Estimates, from a fitted model

compound | ML-estimated unit-cell parameter a [Å]
PrGe2Au (space group P4/nmm), 4.465
Ca2Mg3Cu9P7 (space group P-6), 9.23
Ba2MgH6 (space group P-3m1), 5.396
V5Se3.99S0.01 (space group I4/m), 9.49
ordered Er2Mg0.5Cd0.5 (space group F-43m), 9.47
Ru0.83Y0.0028Zr0.0322B2 (space group P6/mmm), 3.866
Pr3PbN (space group Pm-3m), 4.908
NdMnTa (space group P4/nmm), 5.172
K1.9Li0.1NiF4 (space group I4/mmm), 4.315
Fe0.35Pd0.65 (space group P4/mmm), 3.129
RbIn2Se3Br (space group Fd-3m), 10.24
Nb0.89V0.11C (space group Fm-3m), 4.817
RbTe3P3Cl4 (space group P31c), 10.91
Nb2In0.94Sn0.06C (space group P63/mmc), 3.176